These calculated values have been blurred a little, so none is exact

approximate r2SCAN run on InGaZnO4 (space group P2/m), Zr migration by the interstitial mechanism, ordered crystalline, charge +4 (remark: In r2SCAN a form with the displaced host atom further from the guest, or the host further rearranged, lies up to 0.9 eV below the lowest compact form) finished: energy barrier for diffusion (excluding formation) (along [0 1 0]) = 1.71 eV
approximate HSE06 run on ZrSiO4, substitutional C on the O sublattice diffusing with a O vacancy in the 0 charge state, zircon-type (remark: In r2SCAN a form with the empty site further from the guest, or the host further rearranged, lies up to 0.8 eV below the lowest compact form) finished: long-range migration barrier (along [1 0 0]) = 2.02 eV
approximate r2SCAN run on ZnO (space group P63mc), interstitially diffusing Al carrying total charge +3, wurtzite (remark: In r2SCAN a form with the displaced host atom further from the guest, or the host further rearranged, lies up to 0.3 eV below the lowest compact form) finished: hopping barrier for long-range diffusion (within the (0 0 1) plane) = 2.2 eV
approximate r2SCAN run on zinc-blende ZnSe, interstitial Sb atoms in the +3 charge state finished: migration barrier (in all three dimensions) = 0.1 eV
approximate r2SCAN run on Al2O3, Cl_O + V_O complex, q = +1, θ-phase (remark: At the highest saddle the closed shell isn't the lowest electronic state) finished: activation energy for migration (along [0 1 0]) = 4.87 eV
approximate r2SCAN run on Y3Al5O12 (space group Ia-3d), interstitial Zr in the +4 charge state, garnet (remark: In r2SCAN a form with the displaced host atom further from the guest, or the host further rearranged, lies up to 0.2 eV below the lowest compact form) finished: migration enthalpy (in all three dimensions) = 2.35 eV
approximate r2SCAN run on rutile TiO2, Cu atom at an interstitial site [+1] finished: rate-limiting migration barrier (along [0 0 1]) = 0.37 eV
approximate HSE06 run on zinc-blende AlAs, -3 state of In on the Al site paired with a Al vacancy finished: diffusion barrier (in all three dimensions) = 1.95 eV
approximate r2SCAN run on BN (space group F-43m), interstitial Al diffusion, zinc-blende, charge +3 finished: rate-limiting migration barrier (in all three dimensions) = 2.57 eV
approximate r2SCAN run on GaP (space group F-43m), Ga-site Ca with an adjacent Ga vacancy carrying total charge -4, zinc-blende (remark: The guest and the vacancy have formal charges of one sign, so they may repel, and be kept together only by the definition; The r2SCAN search in 216 sites also met a path whose top is at only about 1.9 eV) finished: activation energy for migration (in all three dimensions) = 2.49 eV
approximate r2SCAN run on ZnTe (space group F-43m), Pt_int, q = 0, zinc-blende finished: migration barrier (in all three dimensions) = 0.3 eV
approximate r2SCAN run on ZnS, diffusing F interstitials carrying total charge -1, zinc-blende finished: diffusion barrier (in all three dimensions) = 1.35 eV